Machine-learning estimates, not calculations

crystal	case	method	remark	(0/-1) level measured from the valence band maximum [eV]
diamond cubic Si	N substituting for Si and the Ag-on-Si substitution side by side	estimated HSE06	shallow levels aren't counted	0.68